Learned estimates of DFT results for known or invented materials (not calculations):

| crystal | symmetry | case | method | remark | result |
|---|---|---|---|---|---|
| Sc$_2$Si$_2$O$_7$(111) with a CuZn(110) overlayer | - | - | ML-r2SCAN+rVV10 with HSE06 band edges | - | electron barrier 2.20 eV |
| ZrN(100) [Fm$\bar{3}$m] contact to RbErS$_2$(10$\bar{1}$4) [R$\bar{3}$m], fit 2 | - | - | ML-r2SCAN+rVV10 with HSE06 band edges | this method failed a lab check; 4f levels left out | electron barrier 0.25 eV |
| Cd3Hf on amorphous HfO2 | - | - | ML-DFT (r2SCAN) | a learned potential made the glass | unrelaxed work of separation 1.47 J/m² |
| single-layer SnSe$_2$ supported on Ru(0001) | - | - | ML-r2SCAN+rVV10 | - | unrelaxed work of separation 5.22 J/m² |
| Ba$_2$Cu$_3$O$_5$ | P$\bar{1}$ | - | ML-hybrid DFT (HSE06) | - | estimated band gap 2.60 eV |
| Ba2CdCl6 | C2/m | - | ML-r2SCAN+rVV10 | - | mean electron effective mass 0.59 m_e |
| (101)-oriented Mg$_3$W$_2$O$_9$ surface | Pnma | from the bulk band edges | ML-DFT (r2SCAN) | - | ionization energy 7.65 eV |
| non-crystalline Ge$_{32}$O$_{56}$Te$_{12}$ | - | - | ML-r2SCAN+rVV10 | a learned potential made the glass | Young's modulus 42.3 GPa |
| SrLi$_3$Hg$_3$Se$_7$Br$_9$ | R$\bar{3}$ | - | ML-hybrid DFT (HSE06) | - | estimated band gap 2.79 eV |
| ScZrGe$_2$ | I4$_1$md | - | ML-DFT (r2SCAN) | - | phonon-limited resistivity at 300 K 35.6 μΩ cm |
| bilayer TaCoSe2 | - | - | ML-r2SCAN+rVV10 | this method failed a lab check | work of separation 0.360 J/m² |
| Rb$_3$Ce$_2$InSe$_3$S$_3$ | P$\bar{6}$ | - | ML-r2SCAN+rVV10 | - | mean electron effective mass 7.4 m_e |
| HfS$_2$(0001) [P$\bar{3}$m1]/BaO(100) [Fm$\bar{3}$m] stack | - | - | ML-r2SCAN+rVV10 with HSE06 band edges | - | valence offset (film less substrate) -0.83 eV |
| amorphous Ge36Te26Se38 | - | - | ML-r2SCAN+D3 | a learned potential made the glass | estimated gap without tail states 1.20 eV |
| CaZnF$_4$(112) [I4$_1$/a]/NaLuS$_2$(0001) [R$\bar{3}$m] | - | - | ML-r2SCAN+rVV10 | this method failed a lab check | work of separation 0.56 J/m² |
| (001)-oriented LaRhCuGe$_2$ surface | I$\bar{4}$m2 | - | ML-DFT (r2SCAN) | - | work function 2.30 eV |